Surrogate-model predictions

## α-Al2O3, extra Na atom between lattice sites adjacent to the Nb_Al substitutional defect
ML-predicted HSE06 results
remark: shallow levels aren't counted
transition level above valence band (+2/+1): 4.48 eV

## diamond-cubic Ge (Fd-3m), complex of N substituting for Ge and P substituting for Ge
estimated HSE06 results
equilibrium binding energy at the conduction band's bottom: 1.1 eV

## 4H-SiC, Hf interstitial with charge +2
estimated r2SCAN results
kinetic barrier to long-range diffusion: 2.34 eV

## HfZrO4 (Pc), Al on Hf's site next to a vacancy of Hf, an ordered alloy
ML-estimated HSE06 results
binding energy for E_F pinned at the conduction band's bottom: 0.07 eV

## ferroelectric orthorhombic HfO2, K_Hf-Ta_Hf pair
ML-HSE06 results
remark: shallow levels aren't counted
position of the 0/-2 level above the VBM: 1.58 eV

## wurtzite GaN (P63mc), single As atom replacing Ga and an interstitial Cl atom side by side
estimated HSE06 results
remark: shallow levels aren't counted
location of ε(0/-1) above the valence band edge: 2.95 eV

## hafnon (HfSiO4), B_Si-W_Hf pair
ML-HSE06 results
binding energy (positive if they attract) (B_Si(-1) + W_Hf(0) → B_Si–W_Hf(-1)): 0.07 eV

## β-Ga2O3 (C2/m), La replacing a Ga atom next to substitutional Sr on the Ga sublattice
ML-estimated HSE06 results
binding energy (positive if they attract) (Fermi level at mid-gap): 0.12 eV

## h-BN (P63/mmc), Cl_N-V_N pair
ML-estimated HSE06 results
energy gain upon Cl_N(+2) + v_N(0) → Cl_N–v_N(+2): 0.78 eV

## c-Si, complex of substitutional Bi on the Si sublattice and a Mn interstitial
ML-predicted HSE06 results
binding energy with pair and constituents neutral: 0.44 eV

## wurtzite AlN (P63mc), complex of Ge in place of one Al atom and substitutional P on the N sublattice
surrogate HSE06 results
remark: shallow levels aren't counted
position of the +1/-1 level above the VBM: 4.58 eV

## α-quartz SiO2, missing silicon atom paired with a chromium interstitial
ML-estimated HSE06 results
pair binding energy (v_Si(-2) + Cr_i(+1) → v_Si–Cr_i(-1)): 6.47 eV